# Surrogate-model predictions

bilayer MnSeS by ML-r2SCAN+rVV10 (remark: this method failed a lab check) => separation work 0.310 J/m^2
ZrS5 (2L) by ML-r2SCAN+rVV10 (remark: this method failed a lab check) => separation work 0.272 J/m^2